Values estimated by a neural network for known or invented materials

At the ML-r2SCAN with HSE06's shift level, glassy 92.5TeO2-7.5La2O3 (mol%) (remark: a learned potential made the glass; this method failed a lab check) shows a predicted Tauc gap of 3.66 eV.
According to ML-r2SCAN+rVV10 with HSE06 band edges, the Au(111)–LaGaO3(100) interface has an electron barrier of 2.56 eV.
At the ML-r2SCAN+rVV10 level, amorphous Zr23.9Hf5.6Nb3.3O67.2 (remark: a learned potential made the glass) shows a formation energy of -3.59 eV/atom.
At the ML model of a dielectric-dependent hybrid + spin-orbit coupling level, the β-Al0.25In0.25Ga1.5O3/β-AlGaO3 heterojunction, pseudomorphic on β-AlIn0.25Ga0.75O3(−201) (remark: this method failed a lab check) shows an electron barrier from the first layer into the second of 0.73 eV.
At the ML-r2SCAN+rVV10 level, B7H26C20S2N3 (#156) (remark: without LO-TO splitting) shows a highest zone-center phonon frequency of 3194 cm-1.
According to ML-HSE06 hybrid DFT, B8O16Sn3Zn (#36) has an electronic permittivity of 3.58.
According to ML-r2SCAN meta-GGA, a Mg2Au contact on Si(111) has an interface energy of 0.76 J/m².
According to ML-r2SCAN+rVV10, bilayer SnGaS3 (remark: this method failed a lab check) has a work of separation of 0.267 J/m².
According to ML-r2SCAN+rVV10, C16H14N4O (#4) has a hole mass of 8.9 m_e.
At the ML-HSE06+D3 level, CuSe2Y (#62) shows a predicted band gap of 2.21 eV.
At the ML-r2SCAN meta-GGA level, amorphous iron-zirconium-boron (75 at.% Fe, 6 at.% Zr and 19 at.% B) (remark: a learned potential made the glass) shows a density of 7.30 g/cm³.
At the ML-r2SCAN on a learned potential's paths level, niobium vacancy (V_Nb) diffusion in triniobium germanide (#86) (path: the easiest) shows a migration barrier of 1.45 eV.
At the ML-HSE06 hybrid DFT level, an aluminum antisite on the selenium site in Al6Pb3Se16Sr3 (#70) (remark: further charges may be stable) shows a transition level above valence band (+1/0) of 1.58 eV.
At the ML-r2SCAN meta-GGA level, BiLi2PuSe4 (#10) shows a hole mass of 1.33 m_e.
According to ML-r2SCAN meta-GGA, B5InIr6 (#12) has a formation energy of -0.21 eV/atom.
According to ML-r2SCAN meta-GGA, CaMnSi (#62) (remark: without LO-TO splitting) has a highest zone-center phonon frequency of 306 cm-1.
At the ML-r2SCAN meta-GGA level, amorphous B21.1Al16.6Sr2.8O59.4 (remark: a learned potential made the glass) shows a static dielectric constant of 6.00.
At the ML-r2SCAN+rVV10 level, Bi2CuSe5Sn (#189) shows a shear modulus of 15.7 GPa.
At the ML-r2SCAN meta-GGA level, CaGa2Mg2N4 (#8) shows a predicted band gap of 2.11 eV.
According to ML-r2SCAN meta-GGA, Ac2O32Sr29 (#12) has an electronic permittivity of 3.45.
At the ML-r2SCANh level, I10Mg3Mn2O30 (#142) shows a static dielectric constant of 10.3.
According to ML-r2SCAN+rVV10, the Al6I24NaSb7Te8(11-2) surface (#1) has a surface energy of 0.16 J/m2.
At the ML-r2SCAN+U level, CoMnO6V (#148) shows a predicted band gap of 1.63 eV.
According to ML-r2SCAN+U+rVV10, Cl7Mn2Rb2Tl (#139) has a predicted band gap of 4.53 eV.